# Machine-learning estimates for real and hypothetical materials (not simulated directly)

Calculations on non-crystalline Ti0.58Ca0.22La0.12W0.08 with ML-r2SCAN meta-GGA (remark: a learned potential made the glass) yield a mass density (ρ) of 4.55 g/cm^3. With ML-r2SCAN+rVV10, we obtain for amorphous Hf31Nb28Ir26Y15 oxide (remark: a learned potential made the glass) a mass density (ρ) of 7.16 g/cm^3. Calculations on Ge0.25Se0.33S0.42 glass with ML-r2SCAN+rVV10 (remark: a learned potential made the glass) yield a mass density (ρ) of 3.24 g/cm^3. With ML-r2SCAN+rVV10, we obtain for amorphous Al45Sn40Zn15 oxide (remark: a learned potential made the glass) a mass density (ρ) of 5.16 g/cm^3. With ML-r2SCAN+rVV10, we obtain for Ge0.25Se0.49S0.26 glass (remark: a learned potential made the glass) a mass density (ρ) of 3.59 g/cm^3. Calculations on Zr0.54Al0.29Si0.17O1.855 glass with ML-r2SCAN+rVV10 (remark: a learned potential made the glass) yield a mass density (ρ) of 4.37 g/cm^3. Calculations on amorphous Zn76Al17Mg7 oxide with ML-r2SCAN+rVV10 (remark: a learned potential made the glass) yield a mass density (ρ) of 4.85 g/cm^3. Calculations on Nb0.61Ga0.32Zr0.07O2.145 glass with ML-r2SCAN+rVV10 (remark: a learned potential made the glass) yield a mass density (ρ) of 4.52 g/cm^3. Calculations on Hf0.57Ti0.3Sr0.13O1.87 glass with ML-r2SCAN+rVV10 (remark: a learned potential made the glass) yield a mass density (ρ) of 7.19 g/cm^3. Calculations on amorphous Si51Sn41Zn8 oxide with ML-r2SCAN+rVV10 (remark: a learned potential made the glass) yield a mass density (ρ) of 4.11 g/cm^3. With ML-r2SCAN meta-GGA, we obtain for amorphous B49C42Nb9 (remark: a learned potential made the glass) a mass density (ρ) of 4.98 g/cm^3. With ML-r2SCAN+rVV10, we obtain for non-crystalline Zr0.89In0.03As0.08 (remark: a learned potential made the glass) a mass density (ρ) of 6.55 g/cm^3. Calculations on Si0.58K0.29P0.1Na0.03O1.57 glass with ML-r2SCAN+rVV10 (remark: a learned potential made the glass) yield a mass density (ρ) of 2.28 g/cm^3. Calculations on Ta0.11As0.14S0.75 glass with ML-r2SCAN+rVV10 (remark: a learned potential made the glass) yield a mass density (ρ) of 3.19 g/cm^3. Calculations on Bi0.91Si0.09O1.545 glass with ML-r2SCAN+rVV10 (remark: a learned potential made the glass) yield a mass density (ρ) of 8.05 g/cm^3. With ML-r2SCAN+rVV10, we obtain for As0.12Sb0.08Se0.8 glass (remark: a learned potential made the glass) a mass density (ρ) of 4.48 g/cm^3.